These calculated values have been blurred a little, so none is exact

wurtzite OZn, Li_Zn–Ag_Zn complex / approximate HSE06 / transition level above valence band (-1/-2): 1.51 eV
4H-CSi, V_C–Sc_Si complex / approximate HSE06 / transition level above valence band (0/-1): 1.79 eV
rutile O₂Sn, Cl hopping between interstitial positions, 1- charge state / approximate HSE06 / migration barrier (along [0 0 1]): 0.39 eV
beta-Ga₂O₃ (No. 12), V_O–Li_Ga complex / approximate HSE06 / binding energy (positive if they attract) (Li_Ga(0) + v_O(+2) → Li_Ga–v_O(+2)): 1.14 eV
ordered ferroelectric Hf₀.₅Zr₀.₅O₂, Ge hopping between interstitial positions, neutral charge state / approximate r2SCAN / migration barrier (along [0 0 1]): 1.53 eV
GaInO₄Zn (No. 10), Hᵢ–Fᵢ complex, an ordered alloy / approximate HSE06 (remark: F_i can rearrange into a lower defect) / binding energy (positive if they attract) (F_i(-1) + H_i(+1) → F_i–H_i(0)): 0.45 eV
anatase O₂Ti, Nb_Ti–Mg_Ti complex / approximate HSE06 / binding energy (positive if they attract) (Mg_Ti(-2) + Nb_Ti(+1) → Mg_Ti–Nb_Ti(-1)): 0.4 eV
zinc-blende AlAs (F-43m), Te on As's site next to Te on As's site / approximate HSE06 (remark: the host may rearrange around Te_As–Te_As(0)) / binding energy (positive if they attract) (Fermi level at the conduction band's bottom): -0.06 eV
c-Si, Cᵢ–Cᵢ complex / approximate HSE06 / binding energy (positive if they attract) (C_i(0) + C_i(0) → C_i–C_i(0)): 2.72 eV
cubic O₃Y₂ (No. 206), V_O–Ca_Y complex / approximate HSE06 / transition level above valence band (0/-1): 4.47 eV
zinc-blende ZnS (F-43m), Ag on Zn's site next to a vacancy of Zn / approximate HSE06 (remark: the host may rearrange around Ag_Zn–v_Zn(0); Ag_Zn–v_Zn can rearrange into a lower defect) / binding energy (positive if they attract) (Ag_Zn(0) + v_Zn(0) → Ag_Zn–v_Zn(0)): 0.84 eV
BN (F-43m), Cl migration by the interstitial mechanism, zinc-blende, charge +1 / approximate r2SCAN / migration barrier (in all three dimensions): 2.73 eV
beta-N₄Si₃, C_N–Al_Si complex / approximate HSE06 / binding energy (positive if they attract) (Fermi level at the valence band's top): 0.21 eV
wurtzite GaN, V_N–Si_Ga complex / approximate HSE06 (remark: Si_Ga–v_N(+4) may not be converged) / binding energy (positive if they attract) (Si_Ga(+1) + v_N(+3) → Si_Ga–v_N(+4)): -1.5 eV
SnO (P4/nmm), In migration by the interstitial mechanism, tetragonal, charge +1 / approximate r2SCAN / migration barrier (within the (0 0 1) plane): 0.46 eV
alpha-quartz O₂Si (No. 154), Kᵢ–S_O complex / approximate HSE06 (remark: S_O–K_i(+2) is lower with its parts further apart) / binding energy (positive if they attract) (S_O(+1) + K_i(+1) → S_O–K_i(+2)): -0.97 eV
2H-WSe2 (P63/mmc), Nb on W's site next to interstitial H / approximate HSE06 / binding energy (positive if they attract) (Nb_W(-1) + H_i(+1) → Nb_W–H_i(0)): 0.32 eV
rhombohedral AlLaO₃ (No. 167), Mg_Al–F_O complex / approximate HSE06 / binding energy (positive if they attract) (F_O(+1) + Mg_Al(0) → F_O–Mg_Al(+1)): -0.2 eV
monoclinic O₂Zr (No. 14), Nb_Zr–Cl_O complex / approximate HSE06 / transition level above valence band (+2/+1): 3 eV
baddeleyite-type HfO₂, Zr_Hf–Ti_Hf complex / approximate HSE06 / binding energy (positive if they attract) (Ti_Hf(+1) + Zr_Hf(0) → Ti_Hf–Zr_Hf(+1)): -0.01 eV
sinoite (N₂OSi₂), P_Si–P_Si complex / approximate HSE06 / binding energy (positive if they attract) (P_Si(+1) + P_Si(+1) → P_Si–P_Si(+2)): -0.92 eV
zinc-blende GaAs (F-43m), Cu on Ga's site next to Zn on Ga's site / approximate HSE06 / transition level above valence band (-1/-2): 0.9 eV
B1 MgO, V_Mg–N_O complex / approximate HSE06 (remark: N_O–v_Mg(+5) may not be converged; N_O–v_Mg can rearrange into a lower defect; N_O(+4) may not be converged) / binding energy (positive if they attract) (N_O(+4) + v_Mg(+1) → N_O–v_Mg(+5)): 5.43 eV
wurtzite AlN, O hopping between interstitial positions, neutral charge state / approximate r2SCAN / migration barrier (in all three dimensions): 1.48 eV